All results below come from a machine-learned surrogate that estimates what the named method would give; none is a calculation or measurement. Some random noise has been added.

As for the first-neighbour pair formed by one Cr atom in an interstitial position and a single Ni atom replacing Ge in Ge, the binding energy (drop in energy from two distant neutral defects to one neutral pair) with surrogate HSE06 comes out at about 2.2 eV.
For Sb(0001)/C-ended ζ-Fe2N-type W2C(110) with H at a coverage of 1/2 ML between film and substrate (remark: not checked against measurements), surrogate r2SCAN gives the work of separation (relaxed separated slabs minus the joined interface, per unit area, with the impurity on its preferred side) as 0.6 J/m².
What does surrogate r2SCAN give for the interfacial work of separation (both surfaces relaxed, impurity retained by the one that binds it more strongly) of the Pt(111)-on-fluorite-type SrF2(110) interface carrying 9.9 S atoms per square nanometre (remark: not checked against measurements)? 0.2 J/m2.
Density functional theory with surrogate r2SCAN puts the energy of segregation (dopant at the optimal interface site minus dopant in the semiconductor) for In substituting for Si where RhGe (MnP type) meets SiGe(110) (remark: an idealized interface) at -1.4 eV.
System: a pair of adjacent defects in rhombohedral LaAlO3 comprising the Al monovacancy and the Pd_La substitutional defect (remark: all defects neutral); functional: surrogate HSE06; binding energy: about 0.3 eV.
The neutral complex binding energy for the first-neighbour pair formed by the W_i defect and P on the O sublattice in TiO2 (I41/amd), according to surrogate HSE06, is 3.0 eV.
[surrogate HSE06] The pair binding energy (energy of the isolated neutral defects minus that of the neutral pair) for an extra Li atom between lattice sites in the first coordination shell of a single Pt interstitial in germanium is about 1.2 eV.
Note on substitutional In at the plane of contact between IrGe and Ge(110) (remark: an idealized interface): interfacial segregation energy (energy at the preferred interface site, taking the semiconductor interior as zero) with surrogate r2SCAN is -0.9 eV.
Estimated pair stabilization energy (energy saved by combining two neutral defects into a neutral complex) for the Ba-on-Si substitution and Cu at an interstitial site in adjacent positions in the SiGe (F-43m) lattice (surrogate HSE06): 2.3 eV.
